Surrogate-model predictions for materials that may not exist (not simulated directly)

## Ge2O5F2 (P41212)
ML-r2SCAN results
optical dielectric constant calculated with r2SCAN: 2.70

## amorphous W46Fe43B11 alloy
ML-r2SCAN results
remark: a learned potential made the glass
mass per unit volume: 14.00 g/cc

## Pt2CuGa (Fm-3m)
ML-r2SCAN results
rigidity modulus: 46.7 GPa

## SiGe(110)–ScCo interface
ML-r2SCAN with HSE06 band edges results
remark: this method failed a lab check
barrier height ΦBn: 0.46 eV

## CrMnAsF (Pmmn)
ML-r2SCAN+rVV10 results
predicted band gap: 0.00 eV

## Pmn21 Cu2ZnSiS4(010) deposited on Pm-3m LaMg(110)
ML-r2SCAN+rVV10 results
remark: this method failed a lab check
work of separation: 1.68 J m-2

## LuTaO4 (lutetium tantalate) (I41/a), Zr substituting for Lu (Zr_Lu), in the growth that favours it most
ML-r2SCAN with HSE06 band edges results
remark: further charges may be stable
formation energy (EF = Eg/2): -1.16 eV

## KAgSeF6 (P312), (11-23) surface, from the bulk band edges
ML-HSE06 results
ionization potential (IP): 7.17 eV